| compound | symmetry | system | functional | remark | transition level above valence band (0/-1) [eV] |
|---|---|---|---|---|---|
| Al2TiO5 | Cc | Mg on Al's site | ML-r2SCAN with HSE06 band edges | further charges may be stable | 1.10 |
| C9H10N4S2 | P-1 | H-site Pr (Pr_H) | ML-r2SCAN with HSE06 band edges | further charges may be stable; 4f levels left out | 2.78 |
| wurtz-stannite Ag2CdGeS4 | - | Ge-site Sb (Sb_Ge) | ML-r2SCAN with HSE06 band edges | further charges may be stable | 1.40 |
| Cd3ZnSe4 | P-43m | Li on Cd's site | ML-HSE06 | further charges may be stable | 0.10 |
| ReAcO2(O2) | P1 | O-site N (N_O) | ML-HSE06 | further charges may be stable | 0.94 |
| HgY2Se4 (mercury yttrium selenide) | Cm | Hg-on-Y antisite (Hg_Y) | ML-HSE06 | further charges may be stable | 0.24 |
| FeGaS2 (iron gallium sulfide) | Cc | Ga-on-S antisite (Ga_S) | ML-DD-RSH-CAM | further charges may be stable | 1.71 |
| tricalcium tungstate | R-3 | H interstitial (H_i) | ML-DD-RSH-CAM | further charges may be stable | 5.66 |